CoNi2Mo6S7 (space group R3m) was studied in ML-r²SCAN, where its estimated band gap Eg equals 0.00 eV.
InMn5V4 (space group P4/mmm, No. 123) was studied in ML-r²SCAN, where its shear elastic modulus equals 67 GPa.
Within ML-r²SCAN, Zr2La2O7 (space group Fd-3m, No. 227) is found to have an effective mass of a hole (m*h) of 1.88 m0.
Sn3La3S8(11-20) (space group P63cm, No. 185) was studied in ML-r²SCAN+rVV10, where its surface energy γ equals 0.52 J/m^2.
Within an ML model of a dielectric-dependent hybrid with spin–orbit coupling, the interface of BaZr0.75Sn0.25O3 with SrSnO3, coherently strained to (001)-oriented Ba0.5Sr0.5ZrO3 (remark: this method failed a lab check) is found to have a conduction band offset Ec(second layer) − Ec(first layer) of -1.95 eV.
The F_O defect in DyI3O9 (space group P21/c, No. 14) was studied in ML-HSE (remark: further charges may be stable; 4f levels left out), where its (+/0) defect level above the top of the valence band equals 2.61 eV.
Within ML-r²SCAN, Al4Y9Si4B3C2 (space group Pm-3m, No. 221) is found to have a formation energy from the elements of -0.61 eV atom⁻¹.
Within ML-r²SCAN, the neutral V_Cr defect in Cr23B6 (space group Fm-3m, No. 225) (Cr-rich conditions) is found to have a formation energy E_f of 1.24 eV.
a-Se0.51Ge0.31Ga0.18 was studied in an ML model of a learned potential, where its mass density ρm equals 4.70 g/cm^3.
amorphous lanthanum silicon oxynitride (La0.56Si0.44O1.251N0.313) was studied in ML-r²SCAN (remark: a learned potential made the glass), where its estimated energy gap including band tails equals 3.40 eV.
Within ML-r²SCAN, Ni4CoFeZnScO9(10-12) (space group P3m1, No. 156) is found to have an ionisation energy of 4.24 eV.
Within ML-r²SCAN+rVV10, monolayer α-In2Se3 (octahedral In down) on CoSi2(111) is found to have a work per unit area to rigidly separate the interface of 1.21 J/m^2.